{"compound": "amorphous 58.6HfO2–14.9Lu2O3–26.4ZrO2 (mol%)", "method": "ML-r²SCAN+rVV10", "remark": "a learned potential made the glass", "density [g/cm3]": 8.51}
{"compound": "amorphous 66Ta2O5–34La2O3 (mol%)", "method": "ML-r²SCAN+rVV10", "remark": "a learned potential made the glass", "density [g/cm3]": 7.38}
{"compound": "a-P21Ge15Se64", "method": "ML-r²SCAN+rVV10", "remark": "a learned potential made the glass", "density [g/cm3]": 3.86}
{"compound": "a-Sn6W4Se88Te2", "method": "ML-r²SCAN+rVV10", "remark": "a learned potential made the glass", "density [g/cm3]": 4.48}
{"compound": "a-Ge22S22Te56", "method": "ML-r²SCAN+rVV10", "remark": "a learned potential made the glass", "density [g/cm3]": 4.75}
{"compound": "amorphous 49TeO2–35TiO2–16WO3 (mol%)", "method": "ML-r²SCAN+rVV10", "remark": "a learned potential made the glass", "density [g/cm3]": 5.22}
{"compound": "amorphous 40.8Al2O3–40.8SiO2–18.3WO3 (mol%)", "method": "ML-r²SCAN+rVV10", "remark": "a learned potential made the glass", "density [g/cm3]": 3.46}
{"compound": "amorphous 81.7SiO2–18.3Y2O3 (mol%)", "method": "ML-r²SCAN+rVV10", "remark": "a learned potential made the glass", "density [g/cm3]": 3.26}
{"compound": "amorphous W47Ni53", "method": "ML-DFT-r2SCAN", "remark": "a learned potential made the glass", "density [g/cm3]": 15.05}
{"compound": "amorphous 33.9Nb2O5–23.6La2O3–42.5CaO (mol%)", "method": "ML-r²SCAN+rVV10", "remark": "a learned potential made the glass", "density [g/cm3]": 4.90}
{"compound": "amorphous Nb47Bi46Si7 oxide", "method": "ML-r²SCAN+rVV10", "remark": "a learned potential made the glass", "density [g/cm3]": 6.28}
{"compound": "Fe81B9Co8Si2 metallic glass", "method": "ML-DFT-r2SCAN", "remark": "a learned potential made the glass", "density [g/cm3]": 7.54}
{"compound": "Mo67Co28Ni5 metallic glass", "method": "ML-DFT-r2SCAN", "remark": "a learned potential made the glass", "density [g/cm3]": 9.85}
{"compound": "a-Si0.66Mg0.34O0.796N0.576", "method": "ML-r²SCAN+rVV10", "remark": "a learned potential made the glass", "density [g/cm3]": 2.84}
{"compound": "amorphous Si59B24Sr17 oxide", "method": "ML-r²SCAN+rVV10", "remark": "a learned potential made the glass", "density [g/cm3]": 2.64}
{"compound": "amorphous Ti63Si37 oxide", "method": "ML-r²SCAN+rVV10", "remark": "a learned potential made the glass", "density [g/cm3]": 3.13}
{"compound": "amorphous Sr54Ta46 oxide", "method": "ML-r²SCAN+rVV10", "remark": "a learned potential made the glass", "density [g/cm3]": 6.21}
{"compound": "a-Si0.67Ca0.17Ba0.16O0.544N0.751", "method": "ML-r²SCAN+rVV10", "remark": "a learned potential made the glass", "density [g/cm3]": 3.44}
{"compound": "a-Al0.72Zr0.28O0.272N0.912", "method": "ML-r²SCAN+rVV10", "remark": "a learned potential made the glass", "density [g/cm3]": 3.96}
{"compound": "amorphous Co78Hf13Ge9", "method": "ML-DFT-r2SCAN", "remark": "a learned potential made the glass", "density [g/cm3]": 10.15}
{"compound": "amorphous 66.7ZnO–23.5Al2O3–9.9MgO (mol%)", "method": "ML-r²SCAN+rVV10", "remark": "a learned potential made the glass", "density [g/cm3]": 4.26}
{"compound": "amorphous 66.7SnO2–22.2MgO–11.1P2O5 (mol%)", "method": "ML-r²SCAN+rVV10", "remark": "a learned potential made the glass", "density [g/cm3]": 5.20}
{"compound": "amorphous Zr53Ti38Si9 oxide", "method": "ML-r²SCAN+rVV10", "remark": "a learned potential made the glass", "density [g/cm3]": 4.64}
{"compound": "amorphous Sn48In39Al6Si7 oxide", "method": "ML-r²SCAN+rVV10", "remark": "a learned potential made the glass", "density [g/cm3]": 6.27}